Estimated by a model fitted to DFT

1. wurtzite ZnO, mobile interstitial Al in charge state +1: ML-r2SCAN migration barrier 1.09 eV
2. Si3N4, Ti interstitial in charge state +4, β-phase: ML-r2SCAN rate-limiting migration barrier 0.58 eV